# ML estimates for possibly hypothetical materials

Calculations on the (10-12) surface of BaC6H (space group P63/mmc) with ML-RPBE yield a DFT-RPBE OH adsorption energy of -1.00 eV. With an ML model of the study of adsorption in HSE06 (starting from r2SCAN's structures), we obtain for the (10-10) facet of SrAg<sub>2</sub>Al<sub>3</sub> (space group P6/mmm, no. 191) a ΔE<sub>ads</sub>(COOH) at the HSE06 level of -1.56 eV. With ML-r2SCAN, we obtain for the (001) surface of F4AsSb (space group I4mm) a r²SCAN ΔE<sub>ads</sub>(H) of 1.01 eV. With ML-RPBE, we obtain for the (0001) surface of Y2Sc3Al3Zn3Pt7 (space group P-62m) a RPBE-calculated oxygen adsorption energy ΔE_O* of -1.75 eV. With ML-r2SCAN, we obtain for the (001) facet of ErCsS<sub>2</sub> (space group P-42<sub>1</sub>m, no. 113) an E<sub>ads</sub> of NH<sub>3</sub> (r2SCAN) of -0.65 eV. Calculations on the (201) surface of Mg2Co2Ga (space group P4/mbm) with ML-r2SCAN yield a r²SCAN ΔE<sub>ads</sub>(Cl) of -1.98 eV. With an ML model of the study of adsorption in HSE06 (starting from r2SCAN+rVV10's structures), we obtain for the (100) facet of Y<sub>5</sub>N<sub>3</sub> (space group C2/m, no. 12) a HSE06 ΔE<sub>ads</sub>(H) of -1.40 eV. Calculations on the (010) facet of La<sub>2</sub>CdN (space group Cmcm, no. 63) with ML-RPBE yield a DFT-RPBE CO adsorption energy of -1.18 eV.